Estimated by a model fitted to DFT

antiferrodistortive SrTiO3, hafnium at a strontium site next to sodium at a titanium site; ML-estimated HSE06; binding energy with the Fermi level at mid-gap 0.49 eV
2H-MoS2 (P63/mmc), Y-on-Mo substitution in the first coordination shell of As occupying one S site; surrogate HSE06; stabilization energy of the pair in As_S(-1) + Y_Mo(-2) → As_S–Y_Mo(-3) -0.94 eV
rutile GeO2 (P42/mnm), 1NN complex of a single Cr interstitial with an extra Be atom between lattice sites; ML-predicted HSE06; binding energy (positive if they attract) (Be_i(+2) + Cr_i(0) + e⁻ → Be_i–Cr_i(+1)) 1.07 eV
Cu2O (Pn-3m), 1NN complex of P substituting for Cu with the V_Cu defect; surrogate HSE06; binding energy for P_Cu(+1) + v_Cu(-1) → P_Cu–v_Cu(0) 0.89 eV
germanium, Sb on Ge's site next to interstitial Li; ML-estimated HSE06; equilibrium binding energy at the valence band's top -0.3 eV
α-quartz SiO2, Re in place of one Si atom paired with a Cu interstitial; surrogate HSE06; energy lowering upon pairing, Re_Si(-1) + Cu_i(-1) → Re_Si–Cu_i(-2) 0.57 eV
zinc-blende InP (F-43m), Sb on In's site next to Se on P's site; ML-HSE06; binding energy (positive if they attract) (between neutral defects) 0.03 eV
Hf0.5Zr0.5O2 in hafnia's polar orthorhombic form, with Hf and Zr in alternate (001) planes, nearest-neighbor pair of selenium replacing an oxygen atom and lanthanum on the hafnium site; ML-predicted HSE06; pair binding energy at total charge +3 1.09 eV
wurtzite GaN, interstitial N with one O atom in an interstitial position as its nearest neighbour; surrogate HSE06; binding energy in the neutral charge state 1.19 eV
HfO2 (Pca21), nearest-neighbor pair of a Hf vacancy and Mn substituting for Hf; ML-estimated HSE06; binding energy for Mn_Hf(0) + v_Hf(-4) → Mn_Hf–v_Hf(-4) 0.42 eV
zinc-blende GaSb (F-43m), single Ge atom replacing Ga adjacent to one Ga atom in place of a host Sb atom; estimated HSE06; equilibrium binding energy at mid-gap 0.84 eV
wurtzite ZnO, substitutional Sr on the Zn site paired with the In_Zn substitutional defect at nearest-neighbour distance; ML-HSE06; binding energy evaluated at the conduction band's bottom -0.03 eV
β-Si3N4, one Zr atom in place of a host Si atom directly beside a single O interstitial; estimated HSE06; binding energy evaluated at the conduction band's bottom -0.68 eV
monoclinic Ga2O3, extra, interstitial C atom beside a Re_Ga substitution; surrogate HSE06; energy lowering upon pairing, Re_Ga(+2) + C_i(+2) → Re_Ga–C_i(+4) -1.56 eV
α-Al2O3, first-neighbour pair formed by P on the O sublattice and an extra C atom between lattice sites; estimated HSE06; binding energy of the pair in charge state +5 0.55 eV
diamond cubic Si, complex of In on a lattice site and a vanadium interstitial defect; ML-HSE06; binding energy Eb for In_Si[-] + vanadium_i[+] -> (In_Si–vanadium_i)[0] (positive means attraction) 0.7 eV